formula; functional; remark; estimated Tauc optical gap [eV]
amorphous zirconium aluminum oxynitride (Al/(Zr+Al) = 0.33, N/(N+O) = 0.34); ML-r2SCAN with HSE06's shift; "a learned potential made the glass; this method failed a lab check"; 3.5
amorphous Al0.53La0.27Zr0.2O1.6; ML-r2SCAN with HSE06's shift; "a learned potential made the glass; this method failed a lab check"; 5.6
amorphous Sb42As58; ML-r2SCAN with HSE06's shift; "a learned potential made the glass; this method failed a lab check"; 0.4
amorphous Ta0.7Ga0.22Si0.08; ML-r2SCAN with HSE06's shift; "a learned potential made the glass; this method failed a lab check"; 2.8